At the ML-r2SCAN with HSE06 band edges level, S on Se's site in Cd4SeS3 in R3m (in the growth that favours it most) (remark: further charges may be stable) shows a defect formation energy with E$_F$ halfway between the VBM and CBM of -0.12 eV.
According to an ML model of the study of a defect (r2SCAN, against HSE06's band edges, with one trapped carrier's self-interaction removed), the point defect Si$_\text{W}$ in monoclinic Sr$_2$ErWO$_6$ in C2/m (remark: further charges may be stable) has a mid-gap defect formation energy in the most favourable chemical-potential limit of 1.66 eV.
According to ML-r2SCAN with HSE06 band edges, the point defect Br$_\text{O}$ in orthorhombic B$_2$O$_3$ (boron trioxide) in Cmc2$_1$ (in the growth limit that most favours this defect) (remark: further charges may be stable) has a defect formation energy with E$_F$ halfway between the VBM and CBM of 4.30 eV.
According to ML-r2SCAN+rVV10 with HSE06 band edges, interstitial S in Ca4SeS3 in P-1 (in the growth that favours it most) (remark: further charges may be stable) has a defect formation energy with E$_F$ halfway between the VBM and CBM of 1.87 eV.
According to ML-r2SCAN with HSE06 band edges, the point defect Rb$_\text{Ca}$ in trigonal CaMg$_2$As$_2$ in P$\bar{3}$m1 (in the growth limit that most favours this defect) (remark: further charges may be stable) has a defect formation energy with E$_F$ halfway between the VBM and CBM of 0.46 eV.
At the ML model of the study of a defect (r2SCAN, against HSE06's band edges, with one trapped carrier's self-interaction removed) level, interstitial H in Sc2O3 in R-3c (remark: further charges may be stable) shows a mid-gap defect formation energy in the most favourable chemical-potential limit of 1.12 eV.
According to an ML model of the study of a defect (r2SCAN+rVV10, against HSE06's band edges), O on As's site in AsS2 in P21 (remark: further charges may be stable) has a mid-gap defect formation energy in the most favourable chemical-potential limit of 1.59 eV.
At the ML-r2SCAN with HSE06 band edges level, the point defect O$_\text{i}$ in orthorhombic CaTi$_2$O$_5$ in Pnma (in the growth limit that most favours this defect) (remark: further charges may be stable) shows a defect formation energy with E$_F$ halfway between the VBM and CBM of 1.94 eV.
At the ML-r2SCAN with HSE06 band edges level, the point defect Al$_\text{Ge}$ in monoclinic Cu$_2$CdGeTe$_2$S$_2$ in C2 (in the growth limit that most favours this defect) (remark: further charges may be stable) shows a defect formation energy with E$_F$ halfway between the VBM and CBM of 0.64 eV.
At the ML model of the study of a defect (r2SCAN, against HSE06's band edges) level, the point defect Pm$_\text{Ba}$ in orthorhombic BaB$_2$S$_4$ in Cccm (remark: further charges may be stable) shows a mid-gap defect formation energy in the most favourable chemical-potential limit of 1.10 eV.
At the ML-r2SCAN with HSE06 band edges level, the point defect V$_\text{Cs}$ in tetragonal ordered CsGe$_{0.5}$Si$_{0.5}$ in I$\bar{4}$c2 (in the growth limit that most favours this defect) (remark: further charges may be stable) shows a defect formation energy with E$_F$ halfway between the VBM and CBM of 0.55 eV.
According to ML-r2SCAN with HSE06 band edges, the point defect V$_\text{Nb}$ in triclinic La$_7$Nb$_3$O$_{18}$ in P1 (in the growth limit that most favours this defect) (remark: further charges may be stable) has a defect formation energy with E$_F$ halfway between the VBM and CBM of 2.36 eV.
At the ML model of the study of a defect (r2SCAN+rVV10, against HSE06's band edges) level, interstitial Li in PbSnTe2 in P4/mmm (remark: further charges may be stable) shows a mid-gap defect formation energy in the most favourable chemical-potential limit of 0.88 eV.
According to ML-r2SCAN+rVV10 with HSE06 band edges, interstitial S in CsKGeS2 in P-1 (in the growth that favours it most) (remark: further charges may be stable) has a defect formation energy with E$_F$ halfway between the VBM and CBM of 0.65 eV.
According to an ML model of the study of a defect (r2SCAN, against HSE06's band edges), the point defect Y$_\text{Mg}$ in monoclinic MgGa$_2$GeP$_4$ in Pc (remark: further charges may be stable) has a mid-gap defect formation energy in the most favourable chemical-potential limit of 1.94 eV.
At the ML-r2SCAN+rVV10 with HSE06 band edges level, the point defect Rh$_\text{Ru}$ in monoclinic GeRuTe in P2$_1$/c (in the growth limit that most favours this defect) (remark: further charges may be stable) shows a defect formation energy with E$_F$ halfway between the VBM and CBM of 0.39 eV.
According to ML-r2SCAN+rVV10 with HSE06 band edges, interstitial Hg in Hg2ZnTe3 in Cmc21 (in the growth that favours it most) (remark: further charges may be stable) has a defect formation energy with E$_F$ halfway between the VBM and CBM of 1.22 eV.
At the ML model of the study of a defect (r2SCAN, against HSE06's band edges) level, interstitial H in CaO in Fm-3m (remark: further charges may be stable) shows a mid-gap defect formation energy in the most favourable chemical-potential limit of 1.75 eV.
At the ML-r2SCAN with HSE06 band edges level, Li on Mg's site in Mg2HfO4 in C2/m (in the growth that favours it most) (remark: further charges may be stable) shows a defect formation energy with E$_F$ halfway between the VBM and CBM of -0.01 eV.
At the ML-r2SCAN with HSE06 band edges level, the point defect H$_\text{i}$ in trigonal Y$_2$O$_3$ (yttria) in P$\bar{3}$m1 (in the growth limit that most favours this defect) (remark: further charges may be stable) shows a defect formation energy with E$_F$ halfway between the VBM and CBM of 1.50 eV.
At the ML model of the study of a defect (r2SCAN, against HSE06's band edges) level, the point defect P$_\text{i}$ in orthorhombic BaF$_2$ (barium fluoride) in Pnma (remark: further charges may be stable) shows a mid-gap defect formation energy in the most favourable chemical-potential limit of 4.38 eV.
At the ML-r2SCAN with HSE06 band edges level, the point defect V$_\text{I}$ in triclinic C$_{20}$H$_{15}$I$_2$NO in P$\bar{1}$ (in the growth limit that most favours this defect) (remark: further charges may be stable) shows a defect formation energy with E$_F$ halfway between the VBM and CBM of 1.59 eV.
According to ML-r2SCAN with HSE06 band edges, the point defect S$_\text{Cl}$ in monoclinic TlCaO$_2$Cl in P2$_1$/m (in the growth limit that most favours this defect) (remark: further charges may be stable) has a defect formation energy with E$_F$ halfway between the VBM and CBM of 2.02 eV.
According to ML-r2SCAN+rVV10 with HSE06 band edges, the point defect V$_\text{Te}$ in trigonal ordered ZnTe$_{0.5}$S$_{0.5}$ in P3m1 (in the growth limit that most favours this defect) (remark: further charges may be stable) has a defect formation energy with E$_F$ halfway between the VBM and CBM of 1.28 eV.
According to ML-r2SCAN+rVV10 with HSE06 band edges, Mg on Al's site in Ga4AlSb5 in R3m (in the growth that favours it most) (remark: further charges may be stable) has a defect formation energy with E$_F$ halfway between the VBM and CBM of 0.29 eV.
According to ML-r2SCAN with HSE06 band edges, the point defect H$_\text{i}$ in monoclinic Mg$_2$Si$_2$SbP$_3$ in C2 (in the growth limit that most favours this defect) (remark: further charges may be stable) has a defect formation energy with E$_F$ halfway between the VBM and CBM of 1.34 eV.
At the ML model of the study of a defect (r2SCAN+rVV10, against HSE06's band edges) level, P on C's site in CO2 in P42/mnm (remark: further charges may be stable) shows a mid-gap defect formation energy in the most favourable chemical-potential limit of 3.33 eV.
According to ML-r2SCAN with HSE06 band edges, the point defect V$_\text{S}$ in rhombohedral Li$_2$TaNbS$_6$ in R3 (in the growth limit that most favours this defect) (remark: further charges may be stable) has a defect formation energy with E$_F$ halfway between the VBM and CBM of 0.54 eV.
At the ML-r2SCAN with HSE06 band edges level, the point defect K$_\text{Ba}$ in monoclinic Ba$_2$LaBiO$_6$ in C2/m (in the growth limit that most favours this defect) (remark: further charges may be stable) shows a defect formation energy with E$_F$ halfway between the VBM and CBM of 0.50 eV.
According to ML-r2SCAN with HSE06 band edges, the point defect N$_\text{i}$ in monoclinic ordered Al$_{0.875}$In$_{0.125}$N in Cm (in the growth limit that most favours this defect) (remark: further charges may be stable) has a defect formation energy with E$_F$ halfway between the VBM and CBM of 5.20 eV.
At the ML-r2SCAN+rVV10 with HSE06 band edges level, the point defect V$_\text{Sr}$ in monoclinic SrZrGe$_2$O$_7$ in C2 (in the growth limit that most favours this defect) (remark: further charges may be stable) shows a defect formation energy with E$_F$ halfway between the VBM and CBM of 1.87 eV.
At the ML model of the study of a defect (r2SCAN, against HSE06's band edges) level, the point defect S$_\text{i}$ in tetragonal CS$_2$ (carbon disulfide) in I4$_1$/amd (remark: further charges may be stable) shows a mid-gap defect formation energy in the most favourable chemical-potential limit of 1.12 eV.